Hint: lanthanum orthoantimonate has an ML-estimated volume per atom V₀ of 13.8 Å³/atom.